Estimates for ideal, clean interfaces

Crystal; Theory; Remark; Work of separation W_sep [J/m²]
R-3 MgPSe3(0001) on P63/mmc InSe(0001); surrogate r2SCAN+rVV10; -; 0.21
film of hexagonal hafnium (10-11) on tetragonal tin (101); surrogate r2SCAN+rVV10; -; 3.06
P213 PdGa(110) on P4mm PbTiO3(210); surrogate r2SCAN+rVV10; this method failed a lab check: work of separation; 1.24
film of cubic CoGa (110) on tetragonal molybdenum disilicide (110); surrogate r2SCAN+rVV10; -; 3.62
film of cubic tantalum nitride (100) on cubic yttrium monoselenide (100); surrogate r2SCAN+rVV10; -; 1.22
film of cubic molybdenum (110) on cubic dititanium carbide (110); surrogate r2SCAN+rVV10; -; 4.21
film of hexagonal niobium gallium carbide (0001) on hexagonal ThNi2 (10-11); surrogate r2SCAN+rVV10; -; 3.87
film of orthorhombic ruthenium diboride (001) on hexagonal cobalt (10-10); surrogate r2SCAN+rVV10; -; 3.07